amorphous Nd2S3 on 3C-SiC by ML-r²SCAN with hybrid band edges (remark: a learned potential made the glass; this method failed a lab check; 4f levels left out) -> conduction band discontinuity ΔE<sub>c</sub> (positive if higher in the insulator) 1.57 eV
NiCa<sub>5</sub>O<sub>6</sub> (space group C2/m), (101) facet, from the bulk band edges by ML-r²SCAN+U -> valence band maximum below the vacuum level 4.34 eV
Sn<sub>2</sub>As<sub>2</sub>Se<sub>6</sub> (space group Pc), (010) facet by ML-r²SCAN+rVV10 -> valence band maximum below the vacuum level 5.32 eV
2L-Re<sub>2</sub>PTe<sub>2</sub> by ML-r²SCAN+rVV10 (remark: this method failed a lab check) -> interfacial work of separation 0.362 J m⁻²
Ru<sub>3</sub>Si<sub>4</sub> (space group I4/mmm), (110) facet by ML-r2SCAN -> WF 4.77 eV
SiNiSb2WO9 (space group P2) by ML-r²SCAN+U -> bulk modulus 77 GPa
Si<sub>0.15625</sub>Ge<sub>0.84375</sub>–GaAs<sub>0.1875</sub>P<sub>0.375</sub>Sb<sub>0.4375</sub> heterointerface, (001) orientation, at the in-plane lattice constant of In<sub>0.25</sub>Al<sub>0.75</sub>Sb by ML-HSE06 + SOC (remark: this method failed a lab check) -> conduction band discontinuity ΔE<sub>c</sub> (positive if higher in the second layer) 0.44 eV
interface between Pt<sub>2</sub>Te<sub>3</sub> and 3C-SiC(001) by ML-r2SCAN -> interface energy per unit area 1.16 J m⁻²
NiFe<sub>2</sub>SmN (space group Cmcm) by ML-r2SCAN -> bulk modulus 144 GPa
Ca<sub>2</sub>NO<sub>6</sub>H<sub>3</sub> (space group P-62m) by ML-HSE06 -> ε<sub>∞</sub> 2.55
film of body-centered tetragonal In(110) on orthorhombic La<sub>2</sub>TiO<sub>5</sub>(001) by ML-r²SCAN+rVV10 (remark: this method failed a lab check) -> separation work 0.78 J m⁻²
ML PtS<sub>2</sub> contacted by Rh(100) by ML-r²SCAN+rVV10 -> energy per unit area to separate the interface into unrelaxed slabs 2.17 J m⁻²